# Machine-learning estimates for real and hypothetical materials

TaHfInO6 (P-31c, No. 163)
functional: ML-r²SCAN+D4
static dielectric constant: 23.7